Machine-learning estimates, not calculations

[estimated r2SCAN+rVV10] tetragonal MnIr(110)/cubic KBr(110) (remark: this method failed a lab check: work of separation): work of separation = 0.6 J/m²
[estimated r2SCAN+rVV10] hexagonal MoN(10-10)/tetragonal Mo2B(001): work of separation = 5.2 J/m²
[estimated r2SCAN+rVV10] cubic HfIr3(100)/cubic PtP2(100) (remark: this method failed a lab check: work of separation): work of separation = 4.5 J/m²
[estimated r2SCAN+rVV10] Pt(001) on a Nb2O5(110) (B-type pentoxide type) substrate (remark: this method failed a lab check: a work of adhesion's change between two substrates): work of separation = 1.1 J/m²
[estimated r2SCAN+rVV10] orthorhombic Zr3AlN(001)/rhombohedral PtTe(0001): work of separation = 1.9 J/m²
[estimated r2SCAN+rVV10] Ba(110) on a Sn-ended Ti2SnC(0001) (211 MAX type) substrate (remark: this method has passed no lab check, and failed one on pairs that react): work of separation = 2.1 J/m²
[estimated r2SCAN+rVV10] tetragonal Ta2Si(211)/cubic SmRh(110): work of separation = 3.2 J/m²
[estimated r2SCAN+rVV10] cubic NiSi2(111)/cubic PbS(111) (remark: this method failed a lab check: work of separation): work of separation = 0.5 J/m²
[estimated r2SCAN+rVV10] tetragonal CuAl2(101)/orthorhombic ScAlN2(100) [wurtzite (11-20)] (remark: this method failed a lab check: work of separation): work of separation = 2 J/m²
[estimated r2SCAN+rVV10] cubic TmIn3(111)/hexagonal ZnS(10-10) (remark: this method failed a lab check: work of separation): work of separation = 1 J/m²
[estimated r2SCAN+rVV10] tetragonal FePt(100)/tetragonal Y2BiO2(103): work of separation = 2.1 J/m²
[estimated r2SCAN+rVV10] tetragonal Pd4Se(110)/orthorhombic Sr3P4(010) (remark: this method failed a lab check: work of separation): work of separation = 2.5 J/m²
[estimated r2SCAN+rVV10] cubic La(111)/tetragonal Cr5B3(112): work of separation = 3.6 J/m²
[estimated r2SCAN+rVV10] P6/mmm YCu5(10-10) on P6/mmm AlB2(0001): work of separation = 3.5 J/m²
[estimated r2SCAN+rVV10] Fm-3m CaO(100) on R-3 NiTiO3(10-11): work of separation = 1.1 J/m²
[estimated r2SCAN+rVV10] cubic Pd(100)/rhombohedral Ba3As2O8(01-12) (remark: this method failed a lab check: work of separation): work of separation = 0.8 J/m²
[estimated r2SCAN+rVV10] rhombohedral RbLaS2(0001)/tetragonal PbTiO3(100): work of separation = 0.4 J/m²
[estimated r2SCAN+rVV10] P63/mmc Pt2Si3(0001) on P4/mcc TaTe4(100): work of separation = 1 J/m²
[estimated r2SCAN+rVV10] cubic PtAl(111)/cubic Cu(111): work of separation = 3.2 J/m²
[estimated r2SCAN+rVV10] hexagonal Os(10-10)/cubic LaCd(110): work of separation = 3.6 J/m²
[estimated r2SCAN+rVV10] orthorhombic ZrGe2(021)/cubic CdS(110) (remark: this method failed a lab check: work of separation): work of separation = 0.7 J/m²
[estimated r2SCAN+rVV10] cubic ScPd3(110)/cubic YB6(110): work of separation = 4.5 J/m²
[estimated r2SCAN+rVV10] NiAl(110) on an YVO4(100) (zircon type) substrate (remark: this method failed a lab check: a work of adhesion's change between two substrates): work of separation = 0.7 J/m²
[estimated r2SCAN+rVV10] Fm-3m Co(111) on P213 RuSi(100) (remark: this method failed a lab check: work of separation): work of separation = 3.8 J/m²
[estimated r2SCAN+rVV10] Fd-3m Ge(110) on Pnma SrIn2O4(100): work of separation = 1.8 J/m²
[estimated r2SCAN+rVV10] La(111) on a ZrO2(100) (polar orthorhombic hafnia structure) substrate (remark: this method failed a lab check: a work of adhesion's change between two substrates): work of separation = 1.8 J/m²
[estimated r2SCAN+rVV10] cubic Rh(111)/cubic KCl(100) (remark: this method failed a lab check: work of separation): work of separation = 0.5 J/m²
[estimated r2SCAN+rVV10] Bi(0001) on a HfO2(100) (polar orthorhombic hafnia structure) substrate (remark: this method failed a lab check: a work of adhesion's change between two substrates): work of separation = 0.4 J/m²
[estimated r2SCAN+rVV10] hexagonal YSi2(11-20)/tetragonal SrHCl(001) (remark: this method failed a lab check: work of separation): work of separation = 0.4 J/m²
[estimated r2SCAN+rVV10] cubic NbFeSb(110)/cubic BaF2(110): work of separation = 1 J/m²
[estimated r2SCAN+rVV10] hexagonal YCu5(10-10)/tetragonal MnF2(100) (remark: this method failed a lab check: work of separation): work of separation = 1.9 J/m²
[estimated r2SCAN+rVV10] cubic Cs2TeBr6(111)/rhombohedral RbHoS2(0001): work of separation = 0.3 J/m²